crystal	symmetry	system	method	remark	result
CdCu2SiTeSe3	#8	antimony-on-tellurium substitution	ML-r2SCAN with HSE06 band edges	further charges may be stable	acceptor ionization energy (0/-1) 0.63 eV
BaAu2SiS4	P422	-	ML-DFT (r2SCAN)	-	me* 0.37 m_0